Estimates, from a fitted model

For each compound: ML-estimated volume per atom [Å³]; ML-estimated thermal conductivity [W m⁻¹ K⁻¹]
Ag2Pb3C3O9F2: 13.72 0.74
Ba2ScOsO6: 13.60 4.36
Al2LaO2: 16.07 18.7
SbH8N2O3F: 9.31 0.98
Na4KRb0.05Li0.95Ga2F12 (#166): 12.65 1.86
Rb6Ce3WNCl18: 30.5 0.61
F3C5O2N2: 12.23 2.31
Sr3Ta2CuO9: 12.70 2.65